Surrogate-model predictions

ML-predicted r2SCAN+rVV10 gives a film of Ba5Ta4O15 (0001) on CsF (100) a work of separation (WoS) of 0.58 J/m².

ML-predicted r2SCAN+rVV10 predicts that a film of K2PdCl6 (100) on SiO2 (001) [P41212] has a work of separation (WoS) of 1.24 J/m².

ML-predicted r2SCAN+rVV10 predicts that Fm-3m LaMg3(100) on I4/mcm Hf2Ge(101) has a work of separation (WoS) of 2.2 J/m².

ML-predicted r2SCAN+rVV10 predicts that a film of SrRuO3 (010) on CeO2 (110) (remark: this method failed a lab check: work of separation) has a work of separation (WoS) of 1.73 J/m².

ML-predicted r2SCAN+rVV10 predicts that a film of ScGe2 (010) on RuB2 (100) has a work of separation (WoS) of 2.77 J/m².

ML-predicted r2SCAN+rVV10 gives P4/nmm WO3(001) on Pca21 CoAsS(010) a work of separation (WoS) of 0.89 J/m².

ML-predicted r2SCAN+rVV10 gives P63/mmc V2AlC(0001) on R-3 CaSnO3(0001) (remark: this method failed a lab check: work of separation) a work of separation (WoS) of 0.59 J/m².

ML-predicted r2SCAN+rVV10 predicts that a film of MnIr (110) on Pt3Ge2 (101) has a work of separation (WoS) of 3.41 J/m².

ML-predicted r2SCAN+rVV10 predicts that Y (0001) on top of PbWO4 (101) (remark: this method failed a lab check: a work of adhesion's change between two substrates) has an interfacial cleavage energy of 2.09 J/m².

ML-predicted r2SCAN+rVV10 gives a film of PmPo (100) on NiGe (001) a work of separation (WoS) of 1.5 J/m².

ML-predicted r2SCAN+rVV10 gives a film of LaRh (111) on Ta2N (11-2-1) a work of separation (WoS) of 2.91 J/m².

ML-predicted r2SCAN+rVV10 predicts that a film of TaN (11-20) [P-62m] on NaScO2 (10-14) (remark: this method failed a lab check: work of separation) has a work of separation (WoS) of 0.56 J/m².

ML-predicted r2SCAN+rVV10 gives a film of Ag (111) on SrHg (111) a work of separation (WoS) of 1.6 J/m².

ML-predicted r2SCAN+rVV10 gives a film of CsPbCl3 (110) on SnO2 (100) a work of separation (WoS) of 0.65 J/m².

ML-predicted r2SCAN+rVV10 gives a film of Nb2Se3 (10-1) on PdTe (10-10) a work of separation (WoS) of 0.46 J/m².

ML-predicted r2SCAN+rVV10 predicts that a film of MnAs (10-10) on Ba3SnO (110) has a work of separation (WoS) of 1.04 J/m².